* RuO2 on top of diamond (111): ML-r2SCAN with HSE06 band edges (remark: this method failed a lab check) n-type SBH 4.02 eV